Approximate values from a learned model for materials that may not exist (not first-principles results)

Task: estimate the ML-r2SCAN+rVV10 result for a (0001)-oriented ZnBe3Al2 surface (space group R-3m).
Answer: surface formation energy 1.2 J m-2